# Output of a DFT surrogate for possibly hypothetical materials (not simulated directly)

Compound; Theory; Remark; Formation energy per atom [eV atom⁻¹]
non-crystalline Ge0.38Ti0.34Al0.19Mg0.09O1.82; ML-r2SCAN meta-GGA; a learned potential made the glass; -2.66
non-crystalline Ga0.88Mg0.12O1.44; ML-r2SCAN meta-GGA; a learned potential made the glass; -2.30
amorphous Ga25Si9As6Se20Te40; ML-r2SCAN+D3; a learned potential made the glass; -0.24
non-crystalline As0.21Te0.06S0.73; ML-r2SCAN+D3; a learned potential made the glass; 0.03
amorphous Sb29Si4Se54Te13; ML-r2SCAN+D3; a learned potential made the glass; -0.16
non-crystalline germanium aluminum yttrium oxynitride (Al/(Ge+Al+Y) = 0.14, Y/(Ge+Al+Y) = 0.04, N/(N+O) = 0.36); ML-r2SCAN meta-GGA; a learned potential made the glass; -1.68
amorphous Sb16Ge18Si10Se56; ML-r2SCAN+D3; a learned potential made the glass; -0.20
non-crystalline Sc0.53Ta0.47O1.97; ML-r2SCAN meta-GGA; a learned potential made the glass; -3.16